All values below are estimates from a machine-learned model of what the named method would give, not calculations or measurements. Some random noise has been added.

ML-predicted HSE06 predicts the pair stabilization energy (energy saved by combining two neutral defects into a neutral complex) for a defect pair in GaN with the Sc_Ga substitutional defect next to Ti at an interstitial site to be 1.0 eV.
The ML-predicted HSE06 number for the neutral-pair binding energy (positive when the pair is more stable than its separate neutral parts) of the nearest-neighbour pair of a single Te atom replacing O and an interstitial O atom in TiO2 (P42/mnm) is 1.9 eV.
For a pair of adjacent defects in monolayer MoSe2 comprising Ga substituting for Mo and W occupying one Mo site, the neutral-pair binding energy expected from ML-predicted HSE06 is about 0.8 eV.
Here the pair binding strength (energy by which the neutral pair lies below its separate neutral constituents) for the Mo interstitial adjacent to substitutional C on the O site in cuprite Cu2O is given by ML-predicted HSE06 as 2.82 eV.
Within the ML-predicted HSE06 approximation, the binding energy (neutral pair relative to its separate neutral parts, positive if bound) for the Pd_i defect immediately neighbouring an interstitial Ti atom in Sc2O3 takes the value 1.3 eV.
Q: What is the ML-predicted HSE06 complex binding energy (sum of the two neutral formation energies minus that of the neutral pair) for one H atom in place of a host O atom paired with substitutional Fe on the Sn site at nearest-neighbour distance in SnO2 (P42/mnm)? A: 0.9 eV.
For a single W interstitial and one Se atom in place of a host O atom on neighbouring sites in Ga2O3, we find the ML-predicted HSE06 neutral complex binding energy to be -0.8 eV.
